Machine-learning estimates, not calculations

Within estimated r²SCAN+rVV10, P63/mmc Sc2O2S(0001) on Pm-3m CsPbBr3(100) is found to have a work of separation per unit area of 0.33 J m⁻².
Within estimated r²SCAN+rVV10, Ba2CaWO6 (110) (I4/m)/BaZrO3 (100) (Pm-3m) is found to have a work of separation per unit area of 2.7 J m⁻².
YB6 (110) (Pm-3m)/ZrRh3 (110) (Pm-3m) was studied in estimated r²SCAN+rVV10, where its work of separation per unit area equals 6.19 J m⁻².
Within estimated r²SCAN+rVV10, LaTe (100) (Fm-3m)/BaHI (001) (P4/nmm) (remark: this method failed a lab check: work of separation) is found to have a work of separation per unit area of 0.6 J m⁻².
Within estimated r²SCAN+rVV10, NiSi (011) (Pnma)/Mo (110) (Im-3m) is found to have a work of separation per unit area of 3.98 J m⁻².
Within estimated r²SCAN+rVV10, Cd (0001) in contact with ZrSi (111) (FeB structure) (remark: this method has passed no lab check, and failed one on pairs that react) is found to have an interface separation energy of 1.59 J m⁻².
Within estimated r²SCAN+rVV10, P63/mmc Os(10-10) on P4/mmm TiAl(110) is found to have a work of separation per unit area of 5.33 J m⁻².
Within estimated r²SCAN+rVV10, MgB2 (0001) (P6/mmm)/HfB2 (10-11) (P6/mmm) is found to have a work of separation per unit area of 4.54 J m⁻².
Within estimated r²SCAN+rVV10, Pt2Ge (10-10) (P-62m)/Ta3Al2C (100) (P4_132) is found to have a work of separation per unit area of 4.73 J m⁻².
V3B4 (112) (Immm)/Mo2GaC (0001) (P6_3/mmc) was studied in estimated r²SCAN+rVV10, where its work of separation per unit area equals 5.58 J m⁻².
Na3Sb (0001) (P6_3/mmc)/InSe (0001) (R3m) was studied in estimated r²SCAN+rVV10, where its work of separation per unit area equals 0.35 J m⁻².
Co2FeGa (111) (Fm-3m)/YSi2 (001) (I4_1/amd) was studied in estimated r²SCAN+rVV10, where its work of separation per unit area equals 4.65 J m⁻².
Within estimated r²SCAN+rVV10, P-31m Ta2N(10-10) on Pm-3m TbHg(110) is found to have a work of separation per unit area of 3.04 J m⁻².
Within estimated r²SCAN+rVV10, Li (110) in contact with MgAl2O4 (001) (spinel structure) (remark: this method failed a lab check: a work of adhesion's change between two substrates) is found to have an interface separation energy of 0.93 J m⁻².
Within estimated r²SCAN+rVV10, ZnS (10-10) (P6_3mc)/KMgF3 (100) (Pm-3m) is found to have a work of separation per unit area of 0.46 J m⁻².
Within estimated r²SCAN+rVV10, WB (001) (I4_1/amd)/Bi12SiO20 (100) (I23) (remark: this method failed a lab check: work of separation) is found to have a work of separation per unit area of 1.4 J m⁻².
Within estimated r²SCAN+rVV10, Fm-3m Ca(111) on Pm-3n V3Sb(100) is found to have a work of separation per unit area of 1.93 J m⁻².
Within estimated r²SCAN+rVV10, Cr3Si (100) (Pm-3n)/BeO (11-20) (P6_3mc) (remark: this method failed a lab check: work of separation) is found to have a work of separation per unit area of 1.31 J m⁻².
Ir3Si4 (100) (Pnma)/SrMg (100) (Pm-3m) was studied in estimated r²SCAN+rVV10, where its work of separation per unit area equals 2.51 J m⁻².
Within estimated r²SCAN+rVV10, SbI3 (10-11) (R-3)/Cs2ZrCl6 (100) (Fm-3m) is found to have a work of separation per unit area of 0.2 J m⁻².
CdTe (110) (F-43m)/LaTaO4 (001) (P2_1/c) was studied in estimated r²SCAN+rVV10, where its work of separation per unit area equals 0.41 J m⁻².
Within estimated r²SCAN+rVV10, La2O3 (01-11) (P-3m1)/RbBr (110) (Fm-3m) is found to have a work of separation per unit area of 0.52 J m⁻².
Within estimated r²SCAN+rVV10, Fd-3m Co3O4(110) on P-4m2 InGaP2(100) [zincblende (110)] is found to have a work of separation per unit area of 1.68 J m⁻².
WB2 (0001) (P6_3/mmc)/ThO2 (111) (Fm-3m) was studied in estimated r²SCAN+rVV10 (remark: this method failed a lab check: work of separation), where its work of separation per unit area equals 1.61 J m⁻².
Within estimated r²SCAN+rVV10, NiSi2 (111) (Fm-3m)/Ca2SnO4 (111) (Pbam) (remark: this method failed a lab check: work of separation) is found to have a work of separation per unit area of 1.64 J m⁻².
Within estimated r²SCAN+rVV10, YMg (100) (Pm-3m)/Ru (0001) (P6_3/mmc) is found to have a work of separation per unit area of 3.49 J m⁻².
Within estimated r²SCAN+rVV10, Cr3C2 (101) (Pnma)/Mo (110) (Im-3m) is found to have a work of separation per unit area of 5.51 J m⁻².
Within estimated r²SCAN+rVV10, Fm-3m BaF2(111) on Fd-3m Si(100) is found to have a work of separation per unit area of 0.89 J m⁻².
I-42d ZnSnP2(100) on Fd-3m Si(110) was studied in estimated r²SCAN+rVV10, where its work of separation per unit area equals 1.82 J m⁻².